Machine-learning estimates, not calculations

Fm-3m YB12(110) on P63/mmc Ti2GaN(0001) / surrogate r2SCAN+rVV10 / interfacial work of separation 5.7 J m-2
Fm-3m HoS(100) on Fd-3m La2Sn2O7(100) / surrogate r2SCAN+rVV10 (remark: this method failed a lab check: work of separation) / interfacial work of separation 1.91 J m-2